Estimates for ideal, clean interfaces

estimated r2SCAN+rVV10 predicts that P6/mmm LaGa2(0001) on I4/mmm VNi3(112) has a work of separation of 3.74 J/m². estimated r2SCAN+rVV10 gives an AlSb(111)B/rhombohedral MoS2(0001) junction a work of separation of 0.27 J/m². estimated r2SCAN+rVV10 gives a Tb(10-10)/RbI(100) junction (remark: this method failed a lab check: work of separation) a work of separation of 0.25 J/m². estimated r2SCAN+rVV10 predicts that I4/mcm Ni2B(101) on Fd-3m Ge(111) (remark: this method failed a lab check: work of separation) has a work of separation of 2.73 J/m².